ML estimates for materials that may not exist

ML-r²SCAN predicts that K8Ca4Mg3CdP8 in Pmc21 has a predicted Eg of 1.57 eV. ML-HSE06 predicts that N on S's site in BiCuPtS3 in P212121 (remark: further charges may be stable) has a (0/-1) acceptor level above the valence band of 0.04 eV. ML-r²SCAN gives a largely disordered Be3Ir/amorphous ZrO2 gate stack, interfacial oxygen 2 nm⁻² (remark: a learned potential made the glass; this method failed a lab check) an effective workfunction Φ_eff of 3.77 eV. ML-r2SCAN+rVV10 gives BaCaH4Pd in I-4 an average lattice thermal conductivity κL at room temperature without isotope scattering (Boltzmann transport equation, r2SCAN) of 2.17 W m⁻¹ K⁻¹. ML-r2SCAN+rVV10 with HSE06 band edges gives the rhombohedral LiPb(10-11)/post-perovskite CaPtO3(001) contact (remark: this method failed a lab check) a φBn of 1.35 eV. an ML model of the study of adsorption in HSE06+D4 (starting from r2SCAN+rVV10's structures) predicts that the (40-1) surface of Cu3Be5CoO9 (copper beryllium cobalt oxide) in P-1, #2 has an adsorption energy ΔE_O calculated with HSE06+D4 of 2.84 eV. ML-r2SCAN+rVV10 gives Ba2ScTaS6 (barium scandium tantalum sulfide) in Fm-3m, #225 a formation energy of -2.01 eV/atom. ML-r²SCAN predicts that MnMo2S4 in C2/m has a formation energy of -0.91 eV/atom. ML-r²SCAN predicts that the (20-1) surface of ZnCrO4 (zinc chromium oxide) in C2/m, #12 (from the bulk band edges) has an ionisation energy of 7.83 eV. ML-r²SCAN gives InCuPPd7 in I4/mmm, #139 a G of 50 GPa. ML-r2SCAN+rVV10 with HSE06 band edges predicts that the β-Mo2N(001)/cubic BaS(100) contact (remark: this method failed a lab check) has a φBn of 0.27 eV. ML-HSE06, on the structure from r2SCAN+U predicts that Ba3SrCe2Pb2O12 in R-3, #148 has an electronic contribution to the relative permittivity at the HSE06 level of 4.57. ML-r²SCAN predicts that the (0001) surface of SrPd3Ag2 intermetallic in P6/mmm, #191 has a ΔE_CH3* (r2SCAN) of 0.43 eV. ML-r²SCAN predicts that amorphous Ti48La31Al21 oxynitride with 27% N (remark: a learned potential made the glass) has a DC dielectric constant of 23.4. ML-r2SCAN+rVV10 predicts that the (10-2) surface of Bi3Se4 in C2/m has a surface energy of 0.26 J m-2. ML-r²SCAN gives Sc9Sn2Rh3O20 (scandium tin rhodium oxide) in C2/c, #15 a bulk modulus K of 164 GPa.